Machine-learning estimates, not calculations

Q: What does ML-predicted r2SCAN+rVV10 give for Ti(0001) on C(0001) (graphite structure) (remark: this method failed its lab check)?
A: The work of separation is 1.79 J/m².

Task: estimate the ML-predicted r2SCAN+rVV10 result for BaNbO3(100) with a FeAl3Si2(001) overlayer.
Answer: work of separation 2.48 J/m²

Q: What does ML-predicted r2SCAN+rVV10 give for AlInP2(100) [zincblende (110)] with an AgGaS2(101) overlayer?
A: The work of separation is 0.88 J/m².

Task: estimate the ML-predicted r2SCAN+rVV10 result for TiO2(100) (P42/mnm) with a Pt2Ge(10-10) overlayer (remark: this method failed a lab check: work of separation).
Answer: work of separation 0.62 J/m²

Q: What does ML-predicted r2SCAN+rVV10 give for Au(111) with a LaCu2(10-11) overlayer?
A: The work of separation is 2.55 J/m².

Task: estimate the ML-predicted r2SCAN+rVV10 result for Ce(111) on anti-rutile-type Ti2N(101) (remark: this method has passed no lab check, and failed one on pairs that react).
Answer: work of separation 2.86 J/m²

Q: What does ML-predicted r2SCAN+rVV10 give for trigonal SiO2(10-10) with a KrF2(101) overlayer?
A: The work of separation is 1.79 J/m².

Task: estimate the ML-predicted r2SCAN+rVV10 result for NbSe2(0001) with a Ta2C(10-10) overlayer.
Answer: work of separation 2.54 J/m²